Calculated results with some random noise added

crystal	space group	case	functional	remark	E(+4/+3) − E_VBM [eV]
monoclinic HfO2	P21/c	La in place of one Hf atom paired with N substituting for O	approximate HSE06	La_Hf–N_O(+4) may not be converged; the host may rearrange around La_Hf–N_O(+3); the host may rearrange around La_Hf–N_O(+4)	0.26